Machine-learning estimates, not calculations

{"compound": "Fd-3m LuRh2(110) on I4/mmm TiH2(101)", "method": "surrogate r2SCAN+rVV10", "interface separation energy [J/m²]": 3.07}
{"compound": "monoclinic SrNb2O6(010) on cubic BN(110)", "method": "surrogate r2SCAN+rVV10", "interface separation energy [J/m²]": 1.33}
{"compound": "tetragonal Pd4Se(001) on cubic PdCu3(110)", "method": "surrogate r2SCAN+rVV10", "interface separation energy [J/m²]": 3.51}
{"compound": "tetragonal ZrS(001) on rhombohedral MgPdF6(01-12)", "method": "surrogate r2SCAN+rVV10", "remark": "this method failed a lab check: work of separation", "interface separation energy [J/m²]": 2.95}
{"compound": "cubic ZrRu(100) on cubic TaC(100)", "method": "surrogate r2SCAN+rVV10", "interface separation energy [J/m²]": 5.22}
{"compound": "orthorhombic IrGe(011) on cubic LuRh2(100)", "method": "surrogate r2SCAN+rVV10", "interface separation energy [J/m²]": 3.2}
{"compound": "Fm-3m Rb2Te(110) on R-3m NaLuS2(10-14)", "method": "surrogate r2SCAN+rVV10", "interface separation energy [J/m²]": 0.33}
{"compound": "B2 TmTl(110) on orthorhombic Rb2PtS2(013)", "method": "surrogate r2SCAN+rVV10", "remark": "this method failed a lab check: work of separation", "interface separation energy [J/m²]": 1.18}
{"compound": "monoclinic Cu2GeS3(010) on tetragonal Ag2BaGeS4(110)", "method": "surrogate r2SCAN+rVV10", "interface separation energy [J/m²]": 0.79}
{"compound": "cubic ZrO2(110) on cuprite Cu2O(110)", "method": "surrogate r2SCAN+rVV10", "interface separation energy [J/m²]": 1.53}
{"compound": "I4/mcm Hf2Ge(101) on Immm V3B4(001)", "method": "surrogate r2SCAN+rVV10", "interface separation energy [J/m²]": 4.21}
{"compound": "P42/mnm CrO2(110) on I-42d CuGaSe2(101)", "method": "surrogate r2SCAN+rVV10", "remark": "this method failed a lab check: work of separation", "interface separation energy [J/m²]": 1.13}
{"compound": "TiSi2(001) [Cmcm] on tetragonal SrAu2O4(112)", "method": "surrogate r2SCAN+rVV10", "remark": "this method failed a lab check: work of separation", "interface separation energy [J/m²]": 3.41}
{"compound": "rhombohedral Sb(0001) on hexagonal CdS(0001)A", "method": "surrogate r2SCAN+rVV10", "remark": "this method failed a lab check: work of separation", "interface separation energy [J/m²]": 0.34}
{"compound": "Pd(001)–Zr-terminated ZrB2(0001) interface", "method": "surrogate r2SCAN+rVV10", "remark": "this method has passed no lab check, and failed one on pairs that react", "work of interfacial separation per unit area [J/m²]": 5.73}
{"compound": "cubic MgPd(110) on orthorhombic Pd7Se4(010)", "method": "surrogate r2SCAN+rVV10", "interface separation energy [J/m²]": 2.27}